Values estimated by a neural network for possibly hypothetical materials (not simulated directly)

formula  symmetry  case  theory  remark  result
CsLi₄NbO₅  P-1  Ti dopant on a Nb site, optimal growth conditions for forming the defect  ML-r²SCAN with HSE06 band edges  further charges may be stable  defect formation energy with EF halfway between the VBM and CBM -0.55 eV
In0.5Ga0.5As/Hg0.5Zn0.5Te on InP(001)  -  -  ML-HSE06 + spin-orbit coupling  this method failed a lab check  valence band offset (first layer relative to the second layer) -0.51 eV
NaTeO₂Cl  P1  -  ML-r2SCAN  without LO-TO splitting  maximum zone-center phonon frequency (no LO-TO splitting) 745 cm-1
Zr15WO32  I-42m  -  ML-r²SCAN+U  -  predicted energy band gap 2.32 eV
Cs₂InGaO₄  I-4  (100) surface, from the bulk band edges  ML-r2SCAN  -  ionisation energy 5.65 eV
LaFe₂P₂  I4/mmm  (101) surface  ML-r2SCAN  -  electron work function 4.38 eV
NiCu₃  I-4  -  ML-r2SCAN  -  electron-phonon resistivity at 300 K 3.84 micro-ohm cm
D1a WNi₄  -  neutral vacant W site, W-rich conditions  ML-r2SCAN  -  energy of formation 2.96 eV
Ti3Er3O  Fd-3m  Er and Ti on each other's sites, charge: 0  ML-r2SCAN  -  site-exchange energy for two neighboring atoms 1.30 eV
Sc5RhAu  P4/mmm  -  ML-r2SCAN  -  predicted energy band gap 0.00 eV
C₆H₄PbS₂  P2₁/c  -  ML-r²SCAN+rVV10  -  E_f -0.01 eV atom⁻¹
film of tetragonal MoO₂(100) on cubic GeTe(100)  -  -  ML-r²SCAN+rVV10 with HSE06 band edges  this method failed a lab check  n-type barrier height 0.63 eV